A fitted model's guesses for real and hypothetical materials.

Calculations on Ag(111) on KMgF3(110) (cubic perovskite structure) with ML-r²SCAN+rVV10 (remark: this method failed a lab check) yield a work of separation of 0.44 J/m².

With ML-r²SCAN+rVV10, we obtain for non-crystalline SiMgON (37.6 at.% Si, 4.2 at.% Mg, 15.7 at.% O and 42.5 at.% N) (remark: a learned potential made the glass) a formation energy of -1.53 eV/atom.